Estimates for ideal, clean interfaces

| Crystal | Functional | Remark | Work of separation [J/m²] |
|---|---|---|---|
| LaMg3(100) [Fm-3m] deposited on NbRh3(110) [Pm-3m] | ML-predicted r2SCAN+rVV10 | - | 3.99 |
| Cmcm YGe(010) on R3m NiS(11-20) | ML-predicted r2SCAN+rVV10 | - | 2.24 |
| HfW2(100) [Fd-3m] deposited on SrSb2O6(10-12) [P-31m] | ML-predicted r2SCAN+rVV10 | this method failed a lab check: work of separation | 3.99 |
| PtTe2(0001) [P-3m1] deposited on Ni3N(0001) [P6_322] | ML-predicted r2SCAN+rVV10 | - | 2.05 |
| Nb5N6(10-10) [P6_3/mcm] deposited on HfSi(210) [Pnma] | ML-predicted r2SCAN+rVV10 | - | 3.31 |
| NbC(100) [Fm-3m] deposited on YRh2(111) [Fd-3m] | ML-predicted r2SCAN+rVV10 | - | 2.77 |
| LaZn5(10-10) [P6/mmm] deposited on NaCl(100) [Fm-3m] | ML-predicted r2SCAN+rVV10 | this method failed a lab check: work of separation | 0.45 |
| TaO2(110) [P4_2/mnm] deposited on PdSi(011) [Pnma] | ML-predicted r2SCAN+rVV10 | - | 1.7 |
| MgCu2(111) [Fd-3m] deposited on Ag(111) [Fm-3m] | ML-predicted r2SCAN+rVV10 | - | 2.62 |
| Fm-3m Ag(111) on Pm-3n Mo3Ga(110) | ML-predicted r2SCAN+rVV10 | - | 2.88 |
| YAg(110) [Pm-3m] deposited on Ba2NF(10-14) [R-3m] | ML-predicted r2SCAN+rVV10 | this method failed a lab check: work of separation | 1.17 |
| NiO(100) [Fm-3m] deposited on LiF(100) [Fm-3m] | ML-predicted r2SCAN+rVV10 | - | 1.64 |
| RuAl(110) on top of GeO2(101) (rutile type) | ML-predicted r2SCAN+rVV10 | this method failed a lab check: a work of adhesion's change between two substrates | 2.85 |
| YIr2(111) [Fd-3m] deposited on Mo(110) [Im-3m] | ML-predicted r2SCAN+rVV10 | - | 4.15 |
| YB12(110) [Fm-3m] deposited on TaB2(10-11) [P6/mmm] | ML-predicted r2SCAN+rVV10 | - | 3.02 |
| Fm-3m KCl(110) on R3c Ag3AsS3(11-20) | ML-predicted r2SCAN+rVV10 | - | 0.46 |
| TiN(100) [Fm-3m] deposited on Ru4Si3(001) [Pnma] | ML-predicted r2SCAN+rVV10 | - | 2.31 |
| HfB12(110) [Fm-3m] deposited on InSb(110) [F-43m] | ML-predicted r2SCAN+rVV10 | this method failed a lab check: work of separation | 1.62 |
| Nb4O5(201) [P4_2/nmc] deposited on TaGe2(0001) [P6_222] | ML-predicted r2SCAN+rVV10 | - | 1.9 |
| RbBr(100) [Fm-3m] deposited on BeSiN2(010) [Pna2_1] | ML-predicted r2SCAN+rVV10 | - | 0.65 |
| Fm-3m Co2FeAl(110) on Pm-3m AuZn(100) | ML-predicted r2SCAN+rVV10 | - | 3.05 |
| GeF2(100) [P2_12_12_1] deposited on NaCl(100) [Fm-3m] | ML-predicted r2SCAN+rVV10 | - | 0.21 |
| I41/amd Mo2N(001) on I4/mcm SrS2(001) | ML-predicted r2SCAN+rVV10 | this method failed a lab check: work of separation | 3.04 |
| P-3m1 HfTe2(0001) on R-3m Bi(0001) | ML-predicted r2SCAN+rVV10 | - | 0.34 |